{"formula": "AlRh6Zn5", "sg": "Cmmm", "case": "(010) surface", "xc": "ML-DFT-r2SCAN", "adsorption energy of OH calculated with the r²SCAN functional [eV]": -0.16}
{"formula": "WFe2", "sg": "P-3m1", "case": "(0001) surface plane", "xc": "ML-RPBE", "DFT-RPBE OH adsorption energy [eV]": -0.70}
{"formula": "CuHg2S3", "sg": "Imm2", "case": "(0 1 0) surface plane", "xc": "ML-DFT-r2SCAN", "adsorption energy of H2O calculated with the r²SCAN functional [eV]": -0.48}
{"formula": "phosphorus(V) oxide", "sg": "Pnma", "case": "(1 0 0) surface plane", "xc": "an ML model of the study of adsorption in HSE06+D4 (starting from r2SCAN's structures)", "HSE06+D4 adsorption energy of hydrogen [eV]": 1.29}
{"formula": "V6CuGa", "sg": "Pm-3", "case": "(1 0 0) surface plane", "xc": "ML-RPBE", "DFT-RPBE OH adsorption energy [eV]": -1.69}
{"formula": "GaCo7As8", "sg": "Pm", "case": "(20-1) surface", "xc": "ML-RPBE", "RPBE-calculated hydrogen adsorption energy ΔE_H* [eV]": -0.05}
{"formula": "TmBi2Fe9", "sg": "R-3m", "case": "(01-15) surface plane", "xc": "ML-RPBE", "RPBE-calculated carbon adsorption energy ΔE_C* [eV]": 1.69}
{"formula": "Ca2BeCd3P4", "sg": "C2/m", "case": "(0 0 1) surface plane", "xc": "ML-BEEF-vdW, on RPBE's structures", "ΔE_ads of H* (DFT, BEEF-vdW) [eV]": 0.42}
{"formula": "Ti2GaSb3", "sg": "P-4m2", "case": "(0 0 1) surface plane", "xc": "ML-DFT-r2SCAN", "energy of fluorine adsorption with the regularized-restored SCAN (r²SCAN) functional [eV]": -0.65}
{"formula": "strontium thorate", "sg": "Pnma", "case": "(1 0 1) surface plane", "xc": "an ML model of the study of adsorption in HSE06+D4 (starting from r2SCAN's structures)", "HSE06+D4 adsorption energy of fluorine [eV]": -0.12}
{"formula": "Tl12Si5O16", "sg": "I23", "case": "(301) surface", "xc": "an ML model of the study of adsorption in HSE06 (starting from r2SCAN's structures)", "hybrid-DFT (HSE06) adsorption energy for *H [eV]": 0.07}
{"formula": "HoTiRh", "sg": "Imma", "case": "(0 1 1) surface plane", "xc": "ML-DFT-r2SCAN", "adsorption energy of H2O calculated with the r²SCAN functional [eV]": -1.07}